compound, functional, remark, result
PbSn0.25Hf0.75O3/lanthanum scandate heterojunction (substrate: BaSn0.25Ge0.75O3(001)), an ML model of a dielectric-dependent hybrid with spin–orbit coupling, this method failed a lab check, ΔE_c (LaScO3 relative to PbHf0.75Sn0.25O3) 2.3 eV
Ba0.5Sr0.5Hf0.25Ti0.75O3/LaY0.25Sc0.75O3 heterojunction (substrate: KTa0.5Nb0.5O3(001)), an ML model of a dielectric-dependent hybrid with spin–orbit coupling, this method failed a lab check, ΔE_c (LaSc0.75Y0.25O3 relative to Ba0.5Sr0.5Hf0.25Ti0.75O3) 2.8 eV
sodium antimonate/calcium stannate heterojunction (substrate: SrTiO3(001)), an ML model of a dielectric-dependent hybrid with spin–orbit coupling, this method failed a lab check, ΔE_c (CaSnO3 relative to NaSbO3) 1.9 eV
strontium zirconate/KNb0.25Ta0.75O3 heterojunction (substrate: La0.5Bi0.5GaO3(001)), an ML model of a dielectric-dependent hybrid with spin–orbit coupling, this method failed a lab check, ΔE_c (KTa0.75Nb0.25O3 relative to SrZrO3) -2.2 eV